Rough figures, taken from calculations and perturbed at random.

The approximate HSE06 functional places the energy at the As site in bulk In0.25Ga0.75As relative to the main interface site for Sb incorporated on the As sublattice at the In0.25Ga0.75As-on-GaAs(001) interface (1.56×10¹⁴ per cm²) at about 0.0 eV.
The approximate HSE06 energy at the Si site in bulk Si0.5Ge0.5 relative to the main interface site for In in place of Ge or Si at the interface of Si0.5Ge0.5 on Si(110) (1.19×10¹⁴ per cm²) (remark: the alloy is an ordered stand-in) is about -0.06 eV.
Property: energy difference ΔE for Ge-site substitution in the first Ge atomic layer, measured from the main interface site; system: an interfacial P_Ge or P_Si defect in the Ge/Si(001) heterostructure (1.69×10¹⁴ per cm²); approximate r2SCAN value: 0.14 eV.
Approximate r2SCAN puts the energy of an interstitial in bulk GaP relative to the main interface site for interfacial Cu_i in GaP/Si(001) (1.69×10¹⁴ per cm²) at 0.7 eV.
Using approximate r2SCAN, we find that the energy difference ΔE for Ge-site substitution in the first Ge atomic layer, measured from the main interface site for N in place of Ge at the interface of GaAs on Ge(110) (1.46×10¹⁴ per cm²) is 0.03 eV.
The energy at the Al site in bulk AlAs relative to the main interface site that approximate HSE06 assigns to Al- or Ga-site Zn at the AlAs-on-GaAs(001) interface (1.56×10¹⁴ per cm²) is about 0.24 eV.
At the approximate r2SCAN level, the energy of an interstitial in bulk Si0.5Ge0.5 relative to the main interface site for S replacing Ge or Si at the interface between Si0.5Ge0.5 and the Si(110) substrate (1.19×10¹⁴ per cm²) (remark: the alloy is an ordered stand-in) is -0.1 eV.
The E(interstitial in Ge interior) − E(main interface site) that approximate HSE06 assigns to O as an interstitial at the interface of GaAs on Ge(001) (1.55×10¹⁴ per cm²) (remark: a nearly equal site gives another shift) is 0.13 eV.
If approximate HSE06 is used for Se in place of As at the interface of Al0.25Ga0.75As on GaAs(001) (1.56×10¹⁴ per cm²), the resulting energy at the As site in bulk GaAs relative to the main interface site is 0.02 eV.
Note on Ga replacing Ge or Si at the interface between Si0.5Ge0.5 and the Si(110) substrate (1.19×10¹⁴ per cm²) (remark: the alloy is an ordered stand-in): energy change on moving the impurity from the main interface site to the Ge site in the second atomic layer of Si0.5Ge0.5 with approximate HSE06 is about 0.1 eV.
The approximate r2SCAN functional places the energy at the In site in bulk In0.5Ga0.5P relative to the main interface site for Ga- or In-site Mg at the In0.5Ga0.5P-on-GaAs(001) interface (1.56×10¹⁴ per cm²) at about 0.33 eV.
The approximate HSE06 prediction for the energy of an interstitial in bulk In0.25Ga0.75As relative to the main interface site of interstitial Cu at the In0.25Ga0.75As/GaAs(001) interface (1.56×10¹⁴ per cm²) is -0.15 eV.
Here the E(interstitial in Si interior) − E(main interface site) for Li_i at the Ge/Si(110) heterointerface (1.59×10¹⁴ per cm²) is given by approximate HSE06 as about 0.12 eV.
The value we adopt for the approximate r2SCAN energy change on moving the impurity from the main interface site to the As site in the second atomic layer of GaAs of C incorporated on the As sublattice at the Al0.25Ga0.75As-on-GaAs(001) interface (1.56×10¹⁴ per cm²) is 0.15 eV.
The approximate r2SCAN number for the E(Si site, interior of Si) − E(main interface site) of boron occupying germanium or silicon sites at the interface of silicon grown on (001)-oriented Si0.75Ge0.25 (1.66×10¹⁴ per cm²) (remark: the alloy is an ordered stand-in) is about 0.09 eV.
For Zn replacing Ge or Si at the interface between Si0.75Ge0.25 and the Si(110) substrate (1.19×10¹⁴ per cm²) (remark: the alloy is an ordered stand-in), the approximate HSE06 E(Si site, interior of Si) − E(main interface site) is about 0.2 eV.
For Br as an interstitial at the interface of Si0.5Ge0.5 on Ge(001) (1.55×10¹⁴ per cm²) (remark: the alloy is an ordered stand-in), the approximate HSE06 E(interstitial in Ge interior) − E(main interface site) is 0.13 eV.
